At the ML-DFT-r2SCAN level, Ca2PdAu (#225) shows an estimated bandgap energy of 0.00 eV.
At the ML-DFT-HSE06 level, Sn(PO4)(OH) (#2) shows an estimated bandgap energy of 5.31 eV.
According to ML-DFT-r2SCAN, the (01-12) surface plane of WV2O2 (#164) has a work function φ of 3.64 eV.
At the ML-r2SCAN+rVV10 level, C2/m BiSe2(100) on C2/c Ba2ZnO3(010) (remark: this method failed a lab check) shows a separation work of 0.67 J m-2.
According to ML-r2SCAN+U, LaUCl5 (P21/m) has an estimated bandgap energy of 0.52 eV.
According to ML-r2SCANh, ScAsO4 (#88) (remark: without LO-TO splitting) has a highest-frequency Γ mode without LO–TO splitting of 845 cm-1.
At the ML-r2SCAN+rVV10 with HSE06 band edges level, InGaAs2(100) (P-4m2) [zincblende (110)] deposited on CuInTe2(001) (I-42d) shows a valence band lineup (InGaAs2 measured from CuInTe2) of -0.19 eV.
According to ML-DFT-r2SCAN, Sr3Ca12Y (#123) has an estimated bandgap energy of 0.00 eV.
At the ML-DFT-r2SCAN level, LaCo6Si6 (#191) shows a compression modulus of 187 GPa.
According to ML-DFT-r2SCAN, the (31-1) surface plane of Er2Y2O3 (#12) has a r²SCAN adsorption energy of O of -3.56 eV.
According to ML-r2SCAN+rVV10, Ba2SrTe3 (#12) has a modulus of elasticity in shear of 19.6 GPa.
At the ML-r2SCAN+rVV10 level, P63/mmc Er(0001) on C2/m Ga2O3(100) (remark: this method failed a lab check) shows a separation work of 2.68 J m-2.